## Na7Au9S8 in C2, (110) surface, from the bulk band edges
ML-HSE06 results
ionization potential (IP): 5.27 eV

## SrV2O6 in C2/m, (20-1) surface, from the bulk band edges
ML-r2SCAN results
ionization potential (IP): 8.89 eV

## Ba2GeS8SiSr2(010) slab in #42, from the bulk band edges
ML-HSE06 results
ionization potential (IP): 5.15 eV

## NaPrS3Sn(01-11) slab in #156, from the bulk band edges
ML-r2SCAN results
remark: 4f levels left out
ionization potential (IP): 4.49 eV

## BaO3Zr(10-14) slab in #167, from the bulk band edges
ML-r2SCAN results
ionization potential (IP): 6.06 eV

## Cs2SnBrCl5 in I4mm, (100) surface, from the bulk band edges
ML-r²SCAN+rVV10 results
ionization potential (IP): 6.65 eV

## RaUO4 in Pbcm, (001) surface, from the bulk band edges
ML-HSE06 results
ionization potential (IP): 5.38 eV

## Br4Na2Nb(120) slab in #31, from the bulk band edges
ML-HSE06 results
ionization potential (IP): 4.81 eV

## LaO3Sc(111) slab in #221, from the bulk band edges
ML-r2SCAN results
ionization potential (IP): 5.10 eV

## BaF2In2O5Sr2(21-2) slab in #2, from the bulk band edges
ML-r2SCAN results
ionization potential (IP): 4.74 eV

## CMgO3(11-20) slab in #167, from the bulk band edges
ML-r²SCAN+U results
ionization potential (IP): 7.95 eV

## CoLi2O8W2(001) slab in #2, from the bulk band edges
ML-r²SCAN+U results
ionization potential (IP): 6.76 eV

## YGe9N13 in P21/c, (001) surface, from the bulk band edges
ML-HSE06 results
ionization potential (IP): 6.65 eV

## Na3SeOCl3 in Cmc21, (110) surface, from the bulk band edges
ML-r2SCAN results
ionization potential (IP): 6.22 eV

## La2FeInO6 in C2/m, (100) surface, from the bulk band edges
ML-HSE06 results
ionization potential (IP): 6.22 eV

## InLaLi4O3PSi(01-18) slab in #148, from the bulk band edges
ML-HSE06 results
ionization potential (IP): 3.50 eV

## CoF6Ga(01-12) slab in #148, from the bulk band edges
ML-r²SCAN+U results
ionization potential (IP): 10.79 eV

## K4PtSn9(107) slab in #107, from the bulk band edges
ML-r2SCAN results
ionization potential (IP): 3.63 eV

## Cl4Rb2Yb(001) slab in #139, from the bulk band edges
ML-HSE06 results
ionization potential (IP): 3.56 eV

## CsLuMgTe3(011) slab in #63, from the bulk band edges
ML-r2SCAN results
ionization potential (IP): 4.77 eV

## CS(100) slab in #131, from the bulk band edges
ML-HSE06 results
ionization potential (IP): 6.94 eV

## Y2OS2 in P21/c, (010) surface, from the bulk band edges
ML-r2SCAN results
ionization potential (IP): 6.02 eV

## MoO8Sb2(100) slab in #4, from the bulk band edges
ML-r2SCAN results
ionization potential (IP): 8.99 eV

## Ba2N2Pt(21-30) slab in #164, from the bulk band edges
ML-r2SCAN results
ionization potential (IP): 2.38 eV